Estimates, from a fitted model

ML-estimated band gap [eV]
RbSm2PO7: 5.68
Ga2Cs2GeS6: 3.32
EuSc3B3.8Sb0.2O12: 3.45
DyTbO3: 5.18
Cs2AgBiBr0.9I5.1: 1.98
CrAl2Pb6S12: 1.29
Ag5VSr2Se6: 1.05
InAs0.94Sb0.06: 0.35